* monoclinic PbCe2O2S2 in C2/m: ML-r2SCAN shifted to the HSE06 gap Δn (long-wavelength limit) 0.14
* rhombohedral UK6O6 in R-3: ML-r2SCAN+rVV10 shifted to the HSE06 gap Δn (long-wavelength limit) 0.012
* monoclinic ScCa3P3 in P21/c: ML-r2SCAN+rVV10 shifted to the HSE06 gap Δn (long-wavelength limit) 0.08
* monoclinic Bi3O4I in P2/c: ML-r2SCAN shifted to the HSE06 gap Δn (long-wavelength limit) 0.10
* hexagonal InN5H27B3 in P63: ML-r2SCAN+rVV10 shifted to the HSE06 gap Δn (long-wavelength limit) 0.011
* Rb2AgPS4 in P42/mnm: ML-r2SCAN+rVV10 shifted to the HSE06 gap Δn (long-wavelength limit) 0.08
* C6H7HgI2NO in P-1: ML-r2SCAN+rVV10 shifted to the HSE06 gap Δn (long-wavelength limit) 0.24
* rhombohedral RhLiF6 in R-3: ML-r2SCAN shifted to the HSE06 gap Δn (long-wavelength limit) 0.06
* tetragonal NiAs2O4 in P42/mbc: ML-r2SCAN+rVV10 shifted to the HSE06 gap Δn (long-wavelength limit) 0.09
* Mn3UO6 in R-3: ML-r2SCAN+U shifted to the HSE06 gap Δn (long-wavelength limit) 0.06
* rhombohedral LaNp3K3S8 in R-3m: ML-r2SCAN+rVV10 shifted to the HSE06 gap Δn (long-wavelength limit) 0.5
* triclinic Sr(OH)Cl·4H2O in P-1: ML-r2SCAN+rVV10 shifted to the HSE06 gap Δn (long-wavelength limit) 0.03
* monoclinic Sr3GeSe2F6 in C2/m: ML-r2SCAN shifted to the HSE06 gap Δn (long-wavelength limit) 0.11
* orthorhombic PdNiO2 in Pmna: ML-r2SCAN shifted to the HSE06 gap Δn (long-wavelength limit) 0.3
* monoclinic MnRbP4O12 in P21: ML-r2SCAN+U shifted to the HSE06 gap Δn (long-wavelength limit) 0.05
* monoclinic Lu3HfO8H3 in P21/m: ML-r2SCAN shifted to the HSE06 gap Δn (long-wavelength limit) 0.03
* Mg4TeS3 in P-4m2: ML-r2SCAN shifted to the HSE06 gap Δn (long-wavelength limit) 0.015
* monoclinic NpSrRa2O6 in P21/c: ML-r2SCAN+U shifted to the HSE06 gap Δn (long-wavelength limit) 0.009
* monoclinic CsCl3S2O4 in P21/c: ML-r2SCAN shifted to the HSE06 gap Δn (long-wavelength limit) 0.18
* orthorhombic PbFr2I3Cl in Immm: ML-r2SCAN shifted to the HSE06 gap + SOC Δn (long-wavelength limit) 0.23
* monoclinic SnTl4S4 in P21/c: ML-r2SCAN+rVV10 shifted to the HSE06 gap Δn (long-wavelength limit) 0.07
* triclinic CdLi2GeO4 in P-1: ML-r2SCAN+rVV10 shifted to the HSE06 gap Δn (long-wavelength limit) 0.03
* trigonal BaTiAs2O8 in P-3: ML-r2SCAN shifted to the HSE06 gap Δn (long-wavelength limit) 0.022
* rhombohedral Sn8As8Se15S5 in R3m: ML-r2SCAN shifted to the HSE06 gap Δn (long-wavelength limit) 0.26
* tetragonal Cu3YSr2O6 in P4/mmm: ML-r2SCAN shifted to the HSE06 gap Δn (long-wavelength limit) 0.3
* triclinic Ni2CoZnMn7O24 in P-1: ML-r2SCAN+U shifted to the HSE06 gap Δn (long-wavelength limit) 0.4
* monoclinic AgEu8Na7Sb8S32 in P21/m: ML-r2SCAN shifted to the HSE06 gap Δn (long-wavelength limit) 0.24
* triclinic C16H20Se2O2 in P1: ML-r2SCAN+rVV10 shifted to the HSE06 gap Δn (long-wavelength limit) 0.23
* orthorhombic ZnHgAsCl in Pna21: ML-r2SCAN shifted to the HSE06 gap + SOC Δn (long-wavelength limit) 0.18
* Li2MgPuO6 in R3: ML-r2SCAN+U shifted to the HSE06 gap Δn (long-wavelength limit) 0.04
* monoclinic Ce2SbSe5Br in P21/c: ML-r2SCAN shifted to the HSE06 gap Δn (long-wavelength limit) 0.18
* orthorhombic NbCu2LiTe4 in Pna21: ML-r2SCAN+rVV10 shifted to the HSE06 gap Δn (long-wavelength limit) 0.11